# Machine-learning estimates for materials that may not exist (not simulated directly)

KTlReF6 in P-31c
functional: ML-r²SCAN
Debye temperature of the mean phonon frequency: 419 K